ML estimates for real and hypothetical materials (not simulated directly):

Zr2SnZn6 (space group P6/mmm) by ML-r²SCAN => electronic DOS at the Fermi energy 0.401 per eV per atom
hexagonal Ca2IrZr6 (space group P-62m) by ML-r²SCAN => electronic DOS at the Fermi energy 1.02 per eV per atom
La3Sb2Ir15Pt8 (space group P6/mmm) by ML-r²SCAN => electronic DOS at the Fermi energy 0.704 per eV per atom
tetragonal AlTi8 (space group I4/mmm) by ML-r²SCAN => electronic DOS at the Fermi energy 1.02 per eV per atom
CsY3Cu5Ge3Te2S3 (space group I4/mmm) by ML-r²SCAN => electronic DOS at the Fermi energy 0.184 per eV per atom
La2ZnIn3Al4 (space group P-4m2) by ML-r²SCAN => electronic DOS at the Fermi energy 0.375 per eV per atom
monoclinic Ga2AgBa8 (space group C2/m) by ML-r²SCAN+rVV10 => electronic DOS at the Fermi energy 0.687 per eV per atom
tetragonal InSc2Ca (space group P4/mmm) by ML-r²SCAN => electronic DOS at the Fermi energy 0.610 per eV per atom
Sr2Au2Ga3 (space group C2/m) by ML-r²SCAN => electronic DOS at the Fermi energy 0.433 per eV per atom
orthorhombic Zn6NbSr5 (space group Cmmm) by ML-r²SCAN => electronic DOS at the Fermi energy 0.577 per eV per atom
rhombohedral Rh8Pt5Mo15Ca2 (space group R3) by ML-r²SCAN => electronic DOS at the Fermi energy 0.650 per eV per atom
orthorhombic Al3Ga5Ba2 (space group Ibam) by ML-r²SCAN => electronic DOS at the Fermi energy 0.235 per eV per atom
tetragonal Pd4InAg3Sr2 (space group P-4m2) by ML-r²SCAN => electronic DOS at the Fermi energy 0.322 per eV per atom
monoclinic Be6O3YF2 (space group C2/m) by ML-r²SCAN => electronic DOS at the Fermi energy 0.109 per eV per atom
Ga3NiS (space group Cmcm) by ML-r²SCAN => electronic DOS at the Fermi energy 0.229 per eV per atom
orthorhombic InMg8Pd4 (space group Pmm2) by ML-r²SCAN => electronic DOS at the Fermi energy 0.331 per eV per atom
trigonal TiHfCSe (space group P-3m1) by ML-r²SCAN => electronic DOS at the Fermi energy 0.176 per eV per atom
orthorhombic La4As3P (space group Cmmm) by ML-r²SCAN => electronic DOS at the Fermi energy 0.0261 per eV per atom
monoclinic In3La2Sr2 (space group P21) by ML-r²SCAN => electronic DOS at the Fermi energy 0.641 per eV per atom
monoclinic Au2Cu5Pt2 (space group C2/m) by ML-r²SCAN => electronic DOS at the Fermi energy 0.312 per eV per atom
rhombohedral AlAgNiLa (space group R3m) by ML-r²SCAN => electronic DOS at the Fermi energy 0.673 per eV per atom
hexagonal Ga3Bi10Te3 (space group P-62m) by ML-r²SCAN => electronic DOS at the Fermi energy 0.312 per eV per atom
orthorhombic Bi9Ti5Ba10 (space group I222) by ML-r²SCAN => electronic DOS at the Fermi energy 0.333 per eV per atom
cubic O6Ni7Al16 (space group Fm-3m) by ML-r²SCAN => electronic DOS at the Fermi energy 0.221 per eV per atom
orthorhombic Rh3InPd2Ge3 (space group Amm2) by ML-r²SCAN => electronic DOS at the Fermi energy 0.351 per eV per atom
hexagonal Rh13Au9Sr4 (space group P-6m2) by ML-r²SCAN => electronic DOS at the Fermi energy 0.73 per eV per atom
hexagonal Al3OsU2 (space group P63/mmc) by ML-r²SCAN => electronic DOS at the Fermi energy 0.78 per eV per atom
tetragonal NiGdMn2 (space group I-4m2) by ML-r²SCAN => electronic DOS at the Fermi energy 0.682 per eV per atom
cubic BiLa3NaSe4 (space group Pm-3m) by ML-r²SCAN+rVV10 => electronic DOS at the Fermi energy 0.263 per eV per atom
tetragonal Au6TiSc (space group P4/mmm) by ML-r²SCAN => electronic DOS at the Fermi energy 0.500 per eV per atom
tetragonal Sn2PdTi5 (space group I4/mcm) by ML-r²SCAN => electronic DOS at the Fermi energy 0.76 per eV per atom
orthorhombic Ba3SrGe12W4 (space group Cmcm) by ML-r²SCAN => electronic DOS at the Fermi energy 0.334 per eV per atom